Rough figures, taken from calculations and perturbed at random

## corundum (Al2O3), Ga(Al)–C(Al) complex
approximate HSE results
remark: C_Al–Ga_Al(-1) has rearranged away from the named sites
(+1/-1) charge transition level above the VBM: 4.59 eV